Machine-learning estimates, not calculations

{"formula": "Im-3m Mo(110) on P63/mmc Hf3Al3C5(0001)", "xc": "ML-r2SCAN+rVV10", "ideal work of separation (W_sep) [J/m^2]": 3.59}
{"formula": "NdZn (110) (Pm-3m) with a Sb (0001) (R-3m) overlayer", "xc": "ML-r2SCAN+rVV10", "ideal work of separation (W_sep) [J/m^2]": 1.38}